Cs4HgTeSn2 [P-1, triclinic] by ML-DFT-HSE06 → predicted band gap 1.1 eV
Sr2Yb3Si6P30Pd6Pt12 [P-1, triclinic] by ML-DFT-r2SCAN → modulus of rigidity 64 GPa